formula	method	remark	E [GPa]
amorphous Hf96In4 oxide	ML-r²SCAN+rVV10	a learned potential made the glass	150
amorphous Ge$_{32}$Sb$_{22}$Se$_{46}$	ML-r²SCAN+rVV10	a learned potential made the glass	27.2
amorphous Hf$_{0.76}$Y$_{0.13}$Mg$_{0.11}$O$_{1.825}$	ML-r²SCAN+rVV10	a learned potential made the glass	144
amorphous B$_{22}$Fe$_{57}$Ni$_{21}$	ML-DFT-r2SCAN	a learned potential made the glass; the modulus is about 15% above a fully relaxed glass's	168